Surrogate-model predictions for materials that may not exist (not simulated directly).

crystal, space group, theory, remark, result
Y7ScPd40Sn8, I4/mmm, ML-r2SCAN, -, estimated energy gap 0.00 eV
"amorphous silicon-carbon-nitrogen-hydrogen (35 at.% Si, 33 at.% C, 11 at.% N and 21 at.% H, 2.103 g/cm3)", -, ML-r²SCAN+rVV10, a learned potential made the glass, ΔEf -0.04 eV atom⁻¹